Estimates, from a fitted model

For each compound: ML-estimated thermal conductivity [W/(m K)]; ML-estimated bulk modulus K [gigapascals]
NaEu0.99Er0.01F4 = 3.20 66
Be3Bi2 = 7.1 60
InGeSe3 = 1.47 38.2
Hg0.97Ge0.03Se = 0.96 53
BaMg5P4 (P-3m1) = 3.58 53
In3Ga5O12 (Ia-3d) = 9.2 189
EuPBrO3 = 2.16 47.2
BaLi2Cu(NbO4)2 = 1.81 109